Compound & Space group & Case & Functional & Remark & Result \\
\hline
In$_2$MnSc$_2$Tm$_4$Y & P4/nmm, no. 129 & - & ML-DFT-r2SCAN & 4f moments left out & abs((N_↑ − N_↓)/(N_↑ + N_↓)) at E$_F$ 2.3 % \\
Ca$_2$NiO$_6$H$_6$ & P2$_1$/c, no. 14 & - & ML-r²SCAN+U & - & separation of the two highest valence bands in the VBM spin channel 0.012 eV \\
KLi2NbS4 & P-1 & - & ML-r²SCAN+rVV10 & - & c-axis electron effective mass 2.25 mₑ \\
Ni$_4$ErAs$_2$ & P4$_2$/mnm, no. 136 & - & ML-DFT-r2SCAN & - & absorption cross section per unit volume of a small sphere in water from 700 to 1350 nm 6.26 μm²/μm³ \\
Ca4N2S & Cmcm & - & ML-r²SCAN shifted to the HSE06 gap & - & direct optical absorption onset E$_{onset}$ at 1 μm⁻¹ 2.13 eV \\
CsCeSi$_2$Ni$_2$Rh$_2$ & I4/mmm, no. 139 & - & ML-DFT-r2SCAN & - & Poisson's ratio ν 0.251 \\
Pd$_2$Ni$_5$Cu$_8$Fe & Pmn2$_1$, no. 31 & - & ML-DFT-r2SCAN & - & DOS(E$_F$) 0.536 per eV per atom \\
ThVCdO$_6$ & P-31c, no. 163 & - & ML-DFT-r2SCAN & - & constant-volume specific heat capacity at 298 K 0.371 J/g·K \\
PbCa2Br6 & C2/m & - & ML-r²SCAN+rVV10 & - & SOC-corrected formation energy -1.84 eV per atom \\
Cu$_3$Co$_2$La$_7$ & Cmmm, no. 65 & - & ML-DFT-r2SCAN & - & elastic constant C$_{11}$ 61 GPa \\
AlGaMgO$_4$ & P4$_1$22, no. 91 & Li at the Mg position (Li$_{\mathrm{Mg}}$) & ML-r²SCAN, against HSE06's band edges & - & deepest defect transition level, from the nearer of the VBM and CBM 1.67 eV \\
ordered AlSb$_{0.25}$P$_{0.75}$ & P-43m, no. 215 & - & ML-r²SCAN+rVV10 & - & F$_{vib}$ including zero-point energy at 600 K -82 meV atom⁻¹ \\